Machine-learning estimates, not calculations

compound & system & functional & E_B (neutral) [eV] \\
\hline
ferroelectric orthorhombic HfO2 & interstitial K with substitutional C on the Hf site as its nearest neighbour & surrogate HSE06 & 2.78 \\